Learned estimates of DFT results for known or invented materials (not calculations).

When the (110) surface of AlNb3O9 (C2/c) (from the bulk band edges) is calculated with ML-r2SCAN, the ionization potential is 8.84 eV.